Surrogate-model predictions

trigonal Zr₅Te₆ (10-10)/A15 W (111) stack by surrogate r²SCAN+rVV10 => work of interfacial separation 3.41 J/m^2